Estimates, from a fitted model

ML-estimated band-gap energy (Sr3In2As4): 1.07 eV
ML-estimated band-gap energy (Ba<sub>2</sub>SiGaN): 0.30 eV
ML-estimated band-gap energy (PErS): 1.22 eV
ML-estimated band-gap energy (CaCl1.99Br0.01): 7.77 eV
ML-estimated band-gap energy (CsSnICl<sub>2</sub>): 2.17 eV
ML-estimated band-gap energy (Tb<sub>2</sub>Mn<sub>3</sub>O<sub>6</sub>): 3.06 eV
ML-estimated band-gap energy (Ba<sub>12</sub>Co<sub>2</sub>Se<sub>2</sub>S<sub>13</sub>): 2.13 eV
ML-estimated band-gap energy (BH<sub>5</sub>SeCl): 5.28 eV